Output of a DFT surrogate for real and hypothetical materials (not first-principles results):

ML-r²SCAN+rVV10 run on monoclinic CsPHSe3(101) surface (C2/m, no. 12), from the bulk band edges finished: IP = 4.9 eV
ML-HSE run on monoclinic Ga4GeO8(20-1) surface (C2/m, no. 12), from the bulk band edges finished: IP = 10.1 eV
ML-HSE run on Sr4Mg(CN2)4F2 (P-1), (001) surface, from the bulk band edges finished: IP = 5.5 eV
ML-HSE run on triclinic Ba2Sr3Zr5O15(100) surface (P-1, no. 2), from the bulk band edges finished: IP = 5.7 eV